Note: every value here is a machine-learned estimate of the named method's result; none was calculated or measured. Some random noise has been added.

With the estimated hybrid DFT (HSE06) functional, the binding energy (positive if they attract) (between neutral defects) for the Au–As complex (Au_i–As_Ga) in beta-Ga2O3 (C2/m) works out to 1.4 eV.
According to estimated r²SCAN+rVV10, the work of adhesion (energy per area to part the interface into relaxed surfaces, leaving the impurity where the energy is lower) for a layer of Cu(111) on a substrate of ZrN(110) (rock salt type) with a sheet density of 6.8e14 P atoms per cm² sandwiched between them (remark: this method has passed no lab check, and failed one on pairs that react) equals about 2.4 J/m2.
For the relaxed work of separation of the Pd(001)/TiN(001) (rock salt type) interface with Ti impurities at 8.4e14 cm⁻² (remark: not checked against measurements), estimated DFT (r2SCAN) yields 2.6 J/m2.
Turning to a substitutional Sn atom where Mo3Si (A15) meets Ge(110) (remark: an idealized interface), the estimated DFT (r2SCAN) interface segregation energy (lowest-energy interface site minus semiconductor bulk site) amounts to -0.30 eV.
The value we adopt for the estimated hybrid DFT (HSE06) binding energy (positive if they attract) (between neutral defects) of the Ca-Ca pair (Ca(Ge)–Ca(Ge)) in diamond-cubic germanium (#227) is 2.25 eV.
Our estimated hybrid DFT (HSE06) estimate of the E_bind (positive if bound) for neutral defects for the (Cd_Ge–Sn_Ge) defect complex in zinc-blende Si0.5Ge0.5 (alloy with ordered site occupancy) is 0.2 eV.
For a single H interstitial at the interface of VIr on Si(111) (remark: an idealized interface), we find the estimated DFT (r2SCAN) solute segregation energy (energy with the dopant at its preferred interface site less that with it in the semiconductor) to be about -1.19 eV.
The predicted binding energy (positive if they attract) (between neutral defects) for the (Na_{i}–C_{i}) defect complex in elemental silicon, using estimated hybrid DFT (HSE06), is about 1.2 eV.
Here the work of separation (relaxed separated slabs minus the joined interface, per unit area, with the impurity on its preferred side) for the CuZn(110)/Mg-ended KMgF3(001) (cubic perovskite type) interface after the addition of 4.2 atoms/nm² of F (remark: this method failed a lab check: a work of adhesion's change between two substrates) is given by estimated r²SCAN+rVV10 as 0.5 J/m2.
For the interfacial segregation energy of an extra Sc atom between lattice sites sitting between the Au film and the Si(111) surface (remark: an idealized interface), estimated DFT (r2SCAN) yields about -3.5 eV.
Result for the fluorine-tin pair (FGe–SnGe) in germanium, estimated hybrid DFT (HSE06) level, binding energy (positive if they attract) (between neutral defects): about 1.02 eV.
The estimated DFT (r2SCAN) number for the segregation energy (final minus initial energy as the dopant leaves the semiconductor interior for the best interface site) of an extra F atom between lattice sites at the interface between Gd3Si5 and Ge(001) (remark: an idealized interface) is -2.97 eV.
We consider an extra Pt atom between lattice sites at an interface site in the YIn3/Si(110) stack (remark: an idealized interface), for which the estimated DFT (r2SCAN) interface segregation energy (lowest-energy interface site minus semiconductor bulk site) is -2.44 eV.
When Cd(0001) on HfC(001) (rock salt type) with N at a coverage of 2/3 ML where the two meet (remark: not checked against measurements) is treated with estimated DFT (r2SCAN), the work of separation is 0.5 J/m2.
Here the dopant segregation energy for the Y3Si5/Ge(001) interface with substitutional Ga on the Ge site (remark: an idealized interface) is given by estimated DFT (r2SCAN) as about -0.7 eV.
Evaluating the pair binding energy (neutral defects, positive if bound) for a vacancy of Si next to interstitial Au in 4H-SiC (P63mc) with estimated hybrid DFT (HSE06) gives about 7.55 eV.
